Surrogate-model predictions for materials that may not exist (not simulated directly).

Eu1 Mo2 Sr12 Ti4 (R-3m) / ML-DFT-r2SCAN / shear modulus of elasticity 10 GPa
Ni1 Pt5 Ru1 V1 (P4/mmm) / ML-DFT-r2SCAN / shear modulus of elasticity 121 GPa
SnTiO4 (Cmmm) / ML-r2SCAN+U / shear modulus of elasticity 110 GPa
Ba3 P8 Te3 (P2_1/m) / ML-r2SCAN+rVV10 / shear modulus of elasticity 18 GPa